Surrogate-model predictions

fluorite CaF2, O interstitial and Br occupying one F site on neighbouring sites by estimated HSE06 => energy released by the reaction Br_F(0) + O_i(0) → Br_F–O_i(0) 1.22 eV
monoclinic HfO2, Na_Hf-P_O pair by estimated HSE06 (remark: shallow levels aren't counted) => +6/+4 charge-state transition energy above the VBM 0.87 eV
Hf0.5Zr0.5O2 in hafnia's polar orthorhombic form, with Hf and Zr in alternate (001) planes, Fe_Zr-Li_Zr pair by ML-HSE06 => neutral-state association energy 0.63 eV
4H-SiC, Be substituting for C next to substitutional P on the Si sublattice by ML-estimated HSE06 => pair binding energy at total charge 0 1.56 eV